# A fitted model's guesses for materials that may not exist (not simulated directly)

Calculations on CsFeCoS4O14 (P-1, #2) with ML-r²SCAN+U yield an energy separation to the next valence band of the same spin of 1.140 eV.
Calculations on Pb3Se4 (P21) with ML-r²SCAN+rVV10 and r²SCAN yield an elastic stiffness C13 of 20 GPa.